The numbers that follow are not calculations or measurements: all are machine-learned estimates of what the specified method would give. Some random noise has been added.

When a F interstitial neighboring a C interstitial in ceria (CeO2) (Fm-3m) is treated with estimated HSE06, the pairing energy for neutral defects (> 0 is attractive) is 1.18 eV.
In this work, the E_bind (positive = bound) for neutral pair from neutral constituents for O on Ge's site next to Zr on Ge's site in zinc-blende SiGe (F-43m, an ordered alloy) at the estimated HSE06 level is about 1.6 eV.
Estimated segregation energy (negative when the best interface site is more stable than a site inside the semiconductor) for the BaGe/Si(111) interface with a substitutional boron atom (remark: an idealized interface) (estimated r2SCAN): -0.8 eV.
At the estimated HSE06 level, the binding energy of the complex (positive means attraction) for neutral pair from neutral constituents for a Cu–Br defect pair (Cu_Si–Br_Si) in silicon is 2.5 eV.
We report the estimated r2SCAN minimum segregation energy (interface minus semiconductor interior, at the most favourable site) for the Ti/Si(110) interface with a single hafnium interstitial (remark: an idealized interface) as -2.69 eV.
The minimum segregation energy (interface minus semiconductor interior, at the most favourable site) for gallium at a site normally held by Si placed at the K-on-Si(100) interface (remark: an idealized interface), according to estimated r2SCAN, is about -0.71 eV.
When As on O's site next to Ti on Cu's site in Cu2O (Pn-3m) is treated with estimated HSE06, the E_bind (neutral pair from neutral constituents, isolated defects minus complex) is 1.43 eV.
What does estimated r2SCAN give for the relaxed adhesion energy (work per area to split the interface, minimized over which surface keeps the impurity) of the interface between Pb(111) and V-ended V2AlC(0001) (211 MAX type) containing 9.6 carbon atoms per square nanometre (remark: not checked against measurements)? about 1.47 J/m^2.
Method: estimated r²SCAN+rVV10; property: film-substrate work of separation (including relaxation, with the impurity remaining on the surface where it is more stable); structure: the interface between Cu(001) and TaB(111) (CrB type) containing 0.81 ML of carbon (remark: this method has passed no lab check, and failed one on pairs that react); value: about 2.10 J/m^2.
Here the segregation energy per dopant atom for beryllium at a site normally held by Ge placed at the Al2Si2O7-on-Ge(100) interface (remark: an idealized interface; a learned potential made the glass) is given by estimated r2SCAN as about -2.6 eV.
If estimated r²SCAN+rVV10 is used for an interface holding chromium at 0.56 monolayer coverage between TiN(001) and CaF2(110) (fluorite type) (remark: this method failed a lab check: a work of adhesion's change between two substrates), the resulting separation energy per unit area (after relaxation, impurity kept on the side that minimizes the energy) is 1.4 J/m^2.
